Surrogate-model predictions

The Cr-N pair (Crᵢ–Nᵢ) in C (carbon) [Fd3̄m, no. 227] was studied in surrogate HSE, where its E_b (isolated defects minus complex) for Crᵢ• + Nᵢ′ -> (Crᵢ-Nᵢ)× equals 4.01 eV.

Within estimated HSE, Li on Ga's site next to Sn on Ga's site in wurtzite GaN [P63mc] is found to have an E_b (isolated defects minus complex) for Li_Ga′′ + Sn_Ga• -> (Li_Ga-Sn_Ga)′ of 1.01 eV.

Within surrogate HSE, the Zr-Cl pair (Zr_Al–Clᵢ) in AlN (aluminum nitride) is found to have an E_b (isolated defects minus complex) for Zr_Al• + Clᵢ× -> (Zr_Al-Clᵢ)• of 0.68 eV.

The Al-N pair (Al_Si–Nᵢ) in 4H-silicon carbide [P6₃mc, no. 186] was studied in estimated HSE, where its E_b (isolated defects minus complex) for Al_Si× + Nᵢ•• -> (Al_Si-Nᵢ)•• equals 1.42 eV.

Ag on Zr's site next to Ti on Zr's site in HfZrO4 [Pc] (an ordered alloy) was studied in surrogate HSE, where its E_b (isolated defects minus complex) for E_F = E_v + E_g/2 equals 0.33 eV.

The I-Fe pair (I_O–Feᵢ) in monoclinic hafnium oxide was studied in ML-estimated HSE, where its E_b (isolated defects minus complex) for I_O′ + Feᵢ× -> (I_O-Feᵢ)′ equals 0.81 eV.

Ag on Ga's site next to Na on In's site in CuAu-I ordered InGaAs2 [P-4m2] (an ordered alloy) was studied in surrogate HSE, where its E_b (isolated defects minus complex) for Ag_Ga′ + Na_In′ -> (Ag_Ga-Na_In)′′ equals 0.16 eV.

Within ML-estimated HSE, the Al-Hf pair (Al_B–Hf_B) in h-boron nitride [P6₃/mmc, no. 194] is found to have an E_b (isolated defects minus complex) for Al_B× + Hf_B× -> (Al_B-Hf_B)× of 0.66 eV.

The I-Cu pair (I_Ge–Cuᵢ) in Ge (germanium) was studied in estimated HSE, where its E_b (isolated defects minus complex) for E_F = E_v + E_g/2 equals 0.07 eV.

Within surrogate HSE, Pt on Si's site next to interstitial vanadium (V, which isn't a vacancy) in diamond cubic Si [Fd-3m] is found to have an E_b (isolated defects minus complex) for Pt_Si′ + vanadiumᵢ× -> (Pt_Si-vanadiumᵢ)′ of 1.54 eV.

The C-Ge pair (C_In–Ge_In) in bixbyite indium oxide was studied in ML-HSE, where its E_b (isolated defects minus complex) for C_In•• + Ge_In• -> (C_In-Ge_In)••• equals 0.21 eV.